ML-r2SCAN gives silicon lithium titanium oxide glass (Li/(Si+Li+Ti) = 0.32, Ti/(Si+Li+Ti) = 0.08) (remark: a learned potential made the glass) a static dielectric constant of 6.1. ML-r2SCAN gives Bi–Al–Se glass (31 at.% Bi, 16 at.% Al and 53 at.% Se) (remark: a learned potential made the glass) a static dielectric constant of 21. ML-r2SCAN gives amorphous Mg27Sn25Zn24Ga24 oxide (remark: a learned potential made the glass) a static dielectric constant of 13. ML-r2SCAN gives Mg–As–Te glass (39 at.% Mg, 31 at.% As and 30 at.% Te) (remark: a learned potential made the glass) a static dielectric constant of 15. ML-r2SCAN gives HfYSiON glass (18.8 at.% Hf, 11.3 at.% Y, 7.5 at.% Si, 48 at.% O and 14.4 at.% N) (remark: a learned potential made the glass) a static dielectric constant of 18. ML-r2SCAN predicts that amorphous Zr20In23Se57 (remark: a learned potential made the glass) has a static dielectric constant of 25. ML-r2SCAN predicts that titanium tantalum barium oxide glass (Ta/(Ti+Ta+Ba) = 0.37, Ba/(Ti+Ta+Ba) = 0.09) (remark: a learned potential made the glass) has a static dielectric constant of 24. ML-r2SCAN gives barium zirconium oxide glass (Zr/(Ba+Zr) = 0.46) (remark: a learned potential made the glass) a static dielectric constant of 17. ML-r2SCAN gives indium titanium aluminum oxide glass (Ti/(In+Ti+Al) = 0.35, Al/(In+Ti+Al) = 0.21) (remark: a learned potential made the glass) a static dielectric constant of 18. ML-r2SCAN predicts that Mg–As–Se glass (15 at.% Mg, 45 at.% As and 40 at.% Se) (remark: a learned potential made the glass) has a static dielectric constant of 13. ML-r2SCAN predicts that AlBaTaON glass (26.7 at.% Al, 8.2 at.% Ba, 6.2 at.% Ta, 49.5 at.% O and 9.4 at.% N) (remark: a learned potential made the glass) has a static dielectric constant of 11. ML-r2SCAN gives amorphous Al63La27Sb10 oxide (remark: a learned potential made the glass) a static dielectric constant of 14. ML-r2SCAN gives tin magnesium silicon oxide glass (Mg/(Sn+Mg+Si) = 0.27, Si/(Sn+Mg+Si) = 0.07) (remark: a learned potential made the glass) a static dielectric constant of 13. ML-r2SCAN predicts that silicon phosphorus aluminum oxide glass (P/(Si+P+Al) = 0.08, Al/(Si+P+Al) = 0.04) (remark: a learned potential made the glass) has a static dielectric constant of 3.9. ML-r2SCAN predicts that silicon sodium oxide glass (Na/(Si+Na) = 0.19) (remark: a learned potential made the glass) has a static dielectric constant of 4.8. ML-r2SCAN gives lanthanum phosphorus tantalum oxide glass (P/(La+P+Ta) = 0.44, Ta/(La+P+Ta) = 0.07) (remark: a learned potential made the glass) a static dielectric constant of 14. ML-r2SCAN gives HfScON glass (29.6 at.% Hf, 6.5 at.% Sc, 53.7 at.% O and 10.2 at.% N) (remark: a learned potential made the glass) a static dielectric constant of 21. ML-r2SCAN gives ZrHfMgSrON glass (15.7 at.% Zr, 9.9 at.% Hf, 8.3 at.% Mg, 7.4 at.% Sr, 42.3 at.% O and 16.4 at.% N) (remark: a learned potential made the glass) a static dielectric constant of 19. ML-r2SCAN gives Ge–Si–Te–S glass (6 at.% Ge, 20 at.% Si, 32 at.% Te and 42 at.% S) (remark: a learned potential made the glass) a static dielectric constant of 9. ML-r2SCAN gives yttrium lanthanum strontium oxide glass (La/(Y+La+Sr) = 0.39, Sr/(Y+La+Sr) = 0.1) (remark: a learned potential made the glass) a static dielectric constant of 21. ML-r2SCAN predicts that zinc gallium silicon oxide glass (Ga/(Zn+Ga+Si) = 0.27, Si/(Zn+Ga+Si) = 0.02) (remark: a learned potential made the glass) has a static dielectric constant of 12. ML-r2SCAN predicts that SiBON glass (33.4 at.% Si, 4.6 at.% B, 39.1 at.% O and 23 at.% N) (remark: a learned potential made the glass) has a static dielectric constant of 5.2. ML-r2SCAN predicts that SiAlON glass (23 at.% Si, 14.7 at.% Al, 51.1 at.% O and 11.2 at.% N) (remark: a learned potential made the glass) has a static dielectric constant of 6.2. ML-r2SCAN predicts that amorphous In43Sn33Ti24 oxide (remark: a learned potential made the glass) has a static dielectric constant of 18. ML-r2SCAN predicts that aluminum niobium oxide glass (Nb/(Al+Nb) = 0.42) (remark: a learned potential made the glass) has a static dielectric constant of 14. ML-r2SCAN gives amorphous Ge22Sn68Te10 (remark: a learned potential made the glass) a static dielectric constant of 29. ML-r2SCAN predicts that tantalum zirconium aluminum oxide glass (Zr/(Ta+Zr+Al) = 0.09, Al/(Ta+Zr+Al) = 0.09) (remark: a learned potential made the glass) has a static dielectric constant of 18. ML-r2SCAN predicts that zinc tin indium yttrium oxide glass (Sn/(Zn+Sn+In+Y) = 0.28, In/(Zn+Sn+In+Y) = 0.27, Y/(Zn+Sn+In+Y) = 0.15) (remark: a learned potential made the glass) has a static dielectric constant of 16. ML-r2SCAN predicts that amorphous Si76Cu24 oxide (remark: a learned potential made the glass) has a static dielectric constant of 4.8. ML-r2SCAN gives amorphous Sb23Si27Se50 (remark: a learned potential made the glass) a static dielectric constant of 11. ML-r2SCAN gives Ba–Te–S glass (43 at.% Ba, 42 at.% Te and 15 at.% S) (remark: a learned potential made the glass) a static dielectric constant of 17. ML-r2SCAN predicts that zinc gallium oxide glass (Ga/(Zn+Ga) = 0.13) (remark: a learned potential made the glass) has a static dielectric constant of 12.